Surrogate-model predictions.

ML-PBEsol+U gives trigonal Ca2O3V (P-3m1) a static dielectric constant of 11.
ML-r2SCAN predicts that rhombohedral lithium metavanadate (R3c) has a static dielectric constant of 26.